Estimates, from a fitted model

Columns: ML-estimated refractive index; ML-estimated heat conductivity [W/(m K)]; ML-estimated optical dielectric constant
BGe3NaO8, 1.70 2.6 2.78
Ni2O12Rb2S3, 1.61 2.8 2.66
Cr3Cs2Mn2O12, 2.09 2.0 4.16
O4SZn2, 1.70 2.2 2.97
DyNdO3, 2.08 2.1 4.18
Pb0.621Ca0.3Sr0.0774Fe0.0016F2, 1.68 1.0 2.85
Al4Li3Nb3O21W2, 2.00 2.0 3.85
Cd3Cl15Rb5W, 1.71 0.69 2.97
AlSe, 2.66 14 6.3
Fe1.01Zn0.04Mn0.01Ge0.96H6O6, 1.70 2.2 2.93
Hg0.9Cu0.1C2N2, 1.70 2.0 3.00
CdCl, 2.01 1.3 4.24
Cu2VO3(PO4), 1.94 2.4 3.76
Ba3GeMnPO7, 1.86 1.5 3.53
F10RbYb3, 1.47 1.9 2.22
Tl3SbSe4, 3.45 0.36 9.9
Tl2.85K0.15PS4, 2.60 0.41 6.4
ZnP, 3.60 3.1 12.5
K2H2NO5, 1.46 1.2 2.14
ScYbO3, 2.03 4.3 4.04
P4SiSr4, 2.92 1.6 7.5
C2GdNa3O10Rh2, 1.94 2.0 3.75
FNa3S9Si3Sn, 2.03 0.9 4.00
Cl18Rb2Zr7 (R-3), 2.22 1.4 5.6